The (101) surface of PrAgAs2 (P4/nmm) was studied in ML-RPBE, where its adsorption energy of H by RPBE equals -0.13 eV.
Within ML-r2SCAN meta-GGA, the (103) surface of MgIn2Ga9 (P4/mmm) is found to have an adsorption energy of H by r2SCAN of 0.27 eV.
The (010) surface of ScInS3 (Cmc21) was studied in an ML model of the study of adsorption in HSE06 (starting from r²SCAN+rVV10's structures), where its adsorption energy of CO by HSE06 equals -0.11 eV.
the Mg2Zn (110) surface (Ibam, No. 72) was studied in an ML model of the study of adsorption in HSE06 (starting from r²SCAN's structures), where its adsorption energy of H by HSE06 equals -0.12 eV.
the AgSb3Sn2 (010) surface (Cc, No. 9) was studied in an ML model of the study of adsorption in HSE06 (starting from r²SCAN+rVV10's structures), where its adsorption energy of HCOO by HSE06 equals -1.00 eV.
the InLa2Rh2 (001) surface (P4/mbm, No. 127) was studied in an ML model of the study of adsorption in HSE06+D4 (starting from r²SCAN's structures), where its adsorption energy of S by HSE06+D4 equals -2.75 eV.
Within ML-RPBE, the CFe2Ga (10-10) surface (P63/mmc, No. 194) is found to have an adsorption energy of N by RPBE of 0.07 eV.
Within ML-RPBE, the CdIn5La2 (110) surface (P4/mmm, No. 123) is found to have an adsorption energy of O by RPBE of -1.08 eV.